Machine-learning estimates, not calculations

| crystal | method | remark | ideal work of separation [J m-2] |
|---|---|---|---|
| LaSb(100) grown on Ti5Al2C3(0001) | ML-estimated r2SCAN+rVV10 | - | 2.3 |
| PtSn(10-10) grown on YGa2(11-20) | ML-estimated r2SCAN+rVV10 | - | 1.7 |
| Cu2O(110) grown on Li3NbO4(110) | ML-estimated r2SCAN+rVV10 | - | 1.4 |
| LaZn5(0001) grown on VRh3(110) | ML-estimated r2SCAN+rVV10 | - | 3.9 |
| NiSb(0001) grown on PtTe(0001) | ML-estimated r2SCAN+rVV10 | - | 2.2 |
| KO(110) grown on BaCu2Se2(001) | ML-estimated r2SCAN+rVV10 | - | 0.9 |
| SnO2(100) grown on IrF3(10-11) | ML-estimated r2SCAN+rVV10 | - | 0.8 |
| Ti(10-11) grown on Li(110) | ML-estimated r2SCAN+rVV10 | - | 1.9 |
| Ti(10-10) grown on NiSb(10-11) | ML-estimated r2SCAN+rVV10 | - | 4.1 |
| Cu(111) grown on Rh(111) | ML-estimated r2SCAN+rVV10 | - | 4 |
| TiSi2(001) (Fddd) grown on Pb(100) | ML-estimated r2SCAN+rVV10 | - | 1.5 |
| Fm-3m HfN(100) on Fd-3m Bi2Ir2O7(110) | ML-estimated r2SCAN+rVV10 | - | 4.1 |
| Co2FeAl(100) grown on SrNbO3(010) | ML-estimated r2SCAN+rVV10 | - | 4.1 |
| MgPd(111) grown on SrTiO3(110) | ML-estimated r2SCAN+rVV10 | this method failed a lab check: work of separation | 1.4 |
| Ca(111) deposited on ε-TaN-structured TaN(11−20) | ML-estimated r2SCAN+rVV10 | this method has passed no lab check, and failed one on pairs that react | 2.2 |
| Pt(100) grown on LaSn3(111) | ML-estimated r2SCAN+rVV10 | - | 3.8 |
| hexagonal Co(10-10) grown on CdCl2(0001) | ML-estimated r2SCAN+rVV10 | this method failed a lab check: work of separation | 0.5 |
| WC(11-20) grown on Ba5Nb4O15(0001) | ML-estimated r2SCAN+rVV10 | this method failed a lab check: work of separation | 2 |
| Mo5Si3(110) grown on TiSi(001) | ML-estimated r2SCAN+rVV10 | - | 3.5 |
| Zn2SnO4(001) [spinel (100)] grown on BaHCl(001) | ML-estimated r2SCAN+rVV10 | - | 0.6 |
| P63/m Nb3S4(10-10) on F-43m GaP(110) | ML-estimated r2SCAN+rVV10 | this method failed a lab check: work of separation | 1.3 |
| TiW(110) [bcc (110)] grown on Zr2Ni(110) | ML-estimated r2SCAN+rVV10 | - | 3.8 |
| YMg(110) grown on NiSi(001) | ML-estimated r2SCAN+rVV10 | - | 3 |
| LaBO3(101) grown on ferroelectric orthorhombic HfO2(100) | ML-estimated r2SCAN+rVV10 | - | 1.6 |
| Ta(111) grown on rhombohedral BaTiO3(11-20) | ML-estimated r2SCAN+rVV10 | this method failed a lab check: work of separation | 2.3 |
| Fe4N(100) grown on Ti5Te4(110) | ML-estimated r2SCAN+rVV10 | - | 2.1 |
| P42/nmc ZrO2(001) on R-3m TlBiS2(01-12) | ML-estimated r2SCAN+rVV10 | - | 0.6 |
| PtGe(001) grown on SrMg2Sb2(0001) | ML-estimated r2SCAN+rVV10 | this method failed a lab check: work of separation | 1.2 |
| Pd(111) deposited on ScB2(10−11) | ML-estimated r2SCAN+rVV10 | this method has passed no lab check, and failed one on pairs that react | 3.9 |
| Nb3Al2C(100) grown on Ni2Si(100) | ML-estimated r2SCAN+rVV10 | - | 4.7 |
| P63/mmc Ti(10-11) on Fm-3m TbAs(100) | ML-estimated r2SCAN+rVV10 | - | 2.6 |
| IrSi(011) grown on Ge2ON2(110) | ML-estimated r2SCAN+rVV10 | this method failed a lab check: work of separation | 2.5 |